Surrogate-model predictions

estimated HSE06 predicts that a nearest-neighbor pair of beryllium substituting for hafnium and an Al_Hf substitution in m-HfO2 has a reaction energy gain for Al_Hf(0) + Be_Hf(+1) → Al_Hf–Be_Hf(+1) of 1.39 eV.